Rough figures, taken from calculations and perturbed at random.

The short answer is that the approximate DFT-HSE06 top of the highest hop in which the guest moves for Cd-vacancy-assisted migration of Cd-site Si in CdTe (neutral charge state) is about 2.16 eV.
Entry for N_O-Va_O in GaInO₄Zn (P2/m, alloy with ordered site occupancy) (remark: the host may rearrange around N_O–v_O(+4); N_O–v_O(+4) may not be converged): approximate DFT-r2SCAN metastable transition level above valence band (+4/+3) = about 0.50 eV.
For Sb in a void of the film (site 2, with 2 Ti and 7 Si as neighbours) at a contact of amorphous Ti0.50Si0.50 on Si, sample 10, the segregation energy from the bulk expected from approximate r2SCAN (VASP, relaxed, spin orbit: False) is about -0.32 eV.
For Nb3Cr on amorphous SiO2 (remark: a learned potential made the glass), the unrelaxed work of separation expected from approximate DFT-r2SCAN is 2.35 J/m².
The entry for Mg_Si-Cuᵢ in alpha-quartz O₂Si (remark: the host may rearrange around Mg_Si–Cu_i(-3); Mg_Si–Cu_i(-3) may not be converged; Mg_Si–Cu_i can rearrange into a lower defect) records the approximate DFT-r2SCAN transition level above valence band (-1/-3) as about 6.33 eV.
Modelling a HfO₂(001) [Pbca]/Bi₁₂SiO₂₀(100) [I23] stack with approximate r2SCAN+rVV10, one finds that the work of separation is about 1.58 J/m².
We consider a film of Sr₂NBr(0001) [R-3m] on TbN(100) [Fm-3m] (remark: 4f levels left out), for which the approximate r2SCAN+rVV10 with HSE06 band edges conduction offset (film less substrate) is about 0.35 eV.
With approximate r2SCAN+rVV10 with HSE06 band edges, the electron barrier for MgTe(10-10) [P6₃mc] covered by WSi₂(110) [I4/mmm] (remark: this method failed a lab check: a barrier's change between two metals on one substrate) is 1.42 eV.
For a-HfO₂ with an AlSr overlayer (remark: a learned potential made the glass), the unrelaxed work of separation at the approximate DFT-r2SCAN level of theory is 1.47 J/m².
In this work, the binding energy (positive if they attract) (N_O(+2) + N_O(+2) → N_O–N_O(+4)) for N_O-N_O in alpha-Al₂O₃ (R-3c) (remark: N_O–N_O(+4) may not be converged; the host may rearrange around N_O–N_O(+4)) at the approximate PBE0 level is 2.03 eV.
Our approximate DFT-r2SCAN estimate of the energy relative to the main interface site (in place of Ga, in the third atomic layer of GaN) for interfacial Fe occupying Al or Ga lattice sites in the Al₀.₂₅Ga₀.₇₅N/GaN(0001) heterostructure (impurity sheet density 2.85×10¹⁴ cm⁻²) is 0.0 eV.
Property: hole barrier; system: R-3m Pt2Te3(0001) on P3121 Se(10-10) (remark: this method failed a lab check: a barrier's change between two metals on one substrate); approximate r2SCAN+rVV10 with HSE06 band edges value: about 1.14 eV.
Here the electron barrier from the first layer into the second for the β-Al₁.₂₅In₀.₂₅Ga₀.₅O₃/β-Al₀.₅Ga₁.₅O₃ interface grown on β-Al₁.₂₅In₀.₂₅Ga₀.₅O₃(001) is given by approximate dielectric-dependent hybrid + SOC as -0.3 eV.
